ML-r2SCAN predicts that ScHf₂Pd (P4mm) has an elastic constant (C66) of 46 GPa. ML-r2SCAN predicts that LaNiAgP₂ (P4/nmm) has an elastic constant (C66) of 54 GPa. ML-r²SCAN+rVV10 and r²SCAN predicts that digallium trisulfide (I4₁md) has an elastic constant (C66) of 10 GPa. ML-r2SCAN gives CuHg2AlS4 (Pmn21) an elastic constant (C66) of 23 GPa. ML-r2SCAN gives U₂TiC (Immm) an elastic constant (C66) of 83 GPa. ML-r²SCAN+rVV10 gives CsCeAgS3 (Cmcm) an elastic constant (C66) of 17 GPa. ML-r2SCAN gives cadmium phosphorus triselenide (C2/m) an elastic constant (C66) of 25 GPa. ML-r²SCAN+U predicts that Sr₂RhF₇ (P2₁/c) has an elastic constant (C66) of 30 GPa. ML-r2SCAN predicts that ScCuTe5 (P4/mmm) has an elastic constant (C66) of 26 GPa. ML-r²SCAN+U predicts that Ag₃PuCl₂F₆ (C2/m) has an elastic constant (C66) of 9 GPa. ML-r²SCAN+rVV10 gives GaSnSe₂ (I4/mcm) an elastic constant (C66) of 13 GPa. ML-r2SCAN predicts that Ca₂Fe₂Mg₂C (C2/m) has an elastic constant (C66) of 23 GPa. ML-r2SCAN gives Y₃In₃FeSn (Cmcm) an elastic constant (C66) of 44 GPa. ML-r2SCAN predicts that Zr₂PtSi₂ (C2/m) has an elastic constant (C66) of 100 GPa. ML-r2SCAN predicts that Ca₃Bi₂N₄ (Pnnm) has an elastic constant (C66) of 28 GPa. ML-r2SCAN predicts that Y₃Ni₅Si (Immm) has an elastic constant (C66) of 42 GPa.